Properties predicted by machine learning for known or invented materials (not calculations):

Formula & Space group & System & Functional & Remark & Result \\
\hline
PbHfO3/Ba0.5Pb0.5SnO3 on LSAT(001) & - & - & an ML model of a dielectric-dependent hybrid + SOC & this method failed a lab check & E$_c$(Ba$_{0.5}$Pb$_{0.5}$SnO$_3$) - E$_c$(PbHfO$_3$) -0.63 eV \\
(10$\bar{1}$0)-oriented K$_5$Na$_{13}$Ba$_9$O$_{18}$ surface & P31m & - & ML-DFT-r2SCAN & - & ionization potential 2.43 eV \\
a-Al$_{0.51}$Si$_{0.29}$B$_{0.2}$O$_{1.196}$N$_{0.299}$ & - & - & ML-r2SCAN+rVV10 & a learned potential made the glass & Young's modulus (Y) 123 GPa \\
(001)-oriented SrNiGe surface & P4/nmm & - & ML-DFT-r2SCAN & - & surface energy σ 0.31 J m⁻² \\
Al$_2$TiO$_5$ (aluminium titanate) & Pnma & (011) face, from the bulk band edges & ML-DFT-r2SCAN & - & ionization potential 7.49 eV \\
a-(TiO$_2$)$_{0.426}$(GeO$_2$)$_{0.416}$(TeO$_2$)$_{0.142}$(Nb$_2$O$_5$)$_{0.015}$ & - & - & ML-r2SCAN+rVV10 & a learned potential made the glass & Young's modulus (Y) 70 GPa \\
a-SiO$_2$/a-HfO$_2$ interface with Ce–Te oxide interlayer (cation ratio 75:25) & - & - & ML-DFT-r2SCAN & a learned potential made the glass; this method failed a lab check; the HfO2 is largely crystalline & threshold voltage shift -0.560 V \\
BiAl0.75Sc0.25O3/NaSbO3 on SrHf0.25Ti0.75O3(001) & - & - & an ML model of a dielectric-dependent hybrid + SOC & this method failed a lab check & E$_c$(NaSbO$_3$) - E$_c$(BiAl$_{0.75}$Sc$_{0.25}$O$_3$) -1.27 eV \\
RbNbB$_2$O$_6$ & Pmn2$_1$ & - & ML-DFT-r2SCAN & - & r2SCAN electronic dielectric constant 3.14 \\
R-3c Ga2O3(01-12) on I-42m Cu2CdSiTe4(110) & - & - & ML-r2SCAN+rVV10 & this method failed a lab check & work of interfacial separation 0.67 J m⁻² \\
amorphous Ga35Sb9Se56 & - & - & ML-r2SCAN+D3 & a learned potential made the glass & estimated E$_g$ excluding tail states 1.91 eV \\
bcc hafnium & - & dilute Ge impurity & ML-DFT-r2SCAN & - & ΔH$_{sol}$ (elemental solute reference) -0.67 eV \\
(100)-oriented LaSr$_2$GeSn$_4$ surface & Amm2 & - & an ML model of the study of adsorption in HSE06+D4 (starting from r2SCAN's structures) & - & HSE06-D4 adsorption energy of H$_2$O -0.85 eV \\
CsLiBe2I3Br3 & P1 & - & ML-DFT-HSE06 & - & estimated E$_g$ 5.37 eV \\
La$_2$Au$_2$Zn$_{15}$ & Cmme & - & ML-DFT-r2SCAN & - & estimated E$_g$ 0.00 eV \\
BaSr$_8$Mo$_3$O$_{18}$ & P1 & - & ML-DFT-r2SCAN & - & G 45.7 GPa \\
(101)-oriented BaRaZn$_2$O$_4$ surface & Ibam & from the bulk band edges & ML-DFT-r2SCAN & - & ionization potential 3.71 eV \\
Im-3m Mo(111) on Fd-3m C(110) & - & - & ML-r2SCAN+rVV10 with HSE06 band edges & this method failed a lab check & electron injection barrier 4.20 eV \\
NaTaO3/BaSn0.5Ge0.5O3 on PbTiO3(001) & - & - & an ML model of a dielectric-dependent hybrid + SOC & this method failed a lab check & E$_v$(NaTaO$_3$) - E$_v$(BaSn$_{0.5}$Ge$_{0.5}$O$_3$) -0.17 eV \\
interface of GaAsP (P fraction 0.6875) with In$_{0.0625}$Ga$_{0.9375}$As$_{0.1875}$P$_{0.8125}$, strained to GaP (001) & - & - & ML-HSE06 + SOC & this method failed a lab check & E$_c$(In$_{0.0625}$Ga$_{0.9375}$As$_{0.1875}$P$_{0.8125}$) - E$_c$(GaAs$_{0.3125}$P$_{0.6875}$) -0.02 eV \\
C$_{14}$H$_{14}$N$_4$O$_4$Zn & Cc & - & ML-r2SCAN+rVV10 & - & hole eff. mass 12.3 mₑ \\
Zn$_4$P$_6$N$_{12}$Se & I$\bar{4}$3m & - & ML-DFT-r2SCAN & - & incompressibility 167 GPa \\
platinum(111)–C-terminated ditungsten carbide (110) interface & - & - & ML-r2SCAN+rVV10 & this method failed a lab check & work of separation (WoS) 3.67 J m⁻² \\
Sc$_3$TiNi$_4$Ru$_4$Al$_4$ & P$\bar{4}$3m & - & ML-DFT-r2SCAN & - & G 82 GPa \\
(110)-oriented V$_3$CaB surface & Pm$\bar{3}$m & - & ML-DFT-r2SCAN & - & E$_{vac}$ − E$_F$ 3.12 eV \\
I4/mcm Cr5B3(112) on P42/ncm AuI(001) & - & - & ML-r2SCAN+rVV10 & this method failed a lab check & work of interfacial separation 1.79 J m⁻² \\
a-As$_{48}$Sb$_{13}$S$_{39}$ & - & - & ML-r2SCAN+D3 & a learned potential made the glass & formation energy per atom -0.02 eV atom⁻¹ \\
AcTl$_5$Te$_2$S$_2$ & P$\bar{1}$ & - & ML-r2SCAN+rVV10 & - & incompressibility 23.8 GPa \\
CaCu2GeSi & I4mm & - & ML-DFT-r2SCAN & - & formation energy -0.41 eV atom⁻¹ \\
VO(AsO$_4$) (vanadyl arsenate) & P4/nmm & - & ML-DFT-HSE06 & - & ε$_∞$ 3.79 \\
Ca5MgS6 & C2 & - & ML-r2SCAN+rVV10 & - & G 44.0 GPa \\
a-(TeO$_2$)$_{0.663}$(SrO)$_{0.284}$(Y$_2$O$_3$)$_{0.053}$ & - & - & ML-DFT-r2SCAN & a learned potential made the glass & ε$_s$ 15.2 \\